| Compound | Symmetry | System | Theory | Remark | Result |
|---|---|---|---|---|---|
| Cu3GaAl10O18 | C2/m, monoclinic | - | ML-DFT-r2SCAN | - | effective mass (holes) 5.4 mₑ |
| BaS | Fm-3m | S migration by the interstitial mechanism, path: the easiest | ML-r2SCAN+rVV10 on a learned potential's paths | - | E_mig 0.40 eV |
| Be4GeTe5 | P3m1, trigonal | - | ML-r2SCAN+rVV10 | - | effective mass of electrons 0.45 mₑ |
| a-Si0.91Al0.09O0.309N1.097 | - | - | ML-r2SCAN+rVV10 | a learned potential made the glass | formation energy -1.45 eV atom⁻¹ |
| Li2S(110)/BiS2(10-1) | - | - | ML-r2SCAN+rVV10 with HSE06 band edges | - | hole barrier from the film into the substrate -0.72 eV |
| Pr7ZnGa16 | P6/mmm, hexagonal | - | ML-DFT-r2SCAN | - | formation energy from the elements -0.67 eV atom⁻¹ |
| amorphous As83In10Zn7 oxide | - | - | ML-r2SCAN+rVV10 | a learned potential made the glass | mass density 4.37 g/cm3 |
| amorphous 45.5Y2O3·19.8Nb2O5·24.8ZrO2·9.9SiO2 | - | - | ML-r2SCAN+rVV10 | a learned potential made the glass | mass density 5.10 g/cm3 |